Estimated by a model fitted to DFT

Calculations on cubic SrHg (100) on a cubic NbC (100) substrate with estimated r²SCAN+rVV10 yield a work of interfacial separation of 1.52 J m⁻².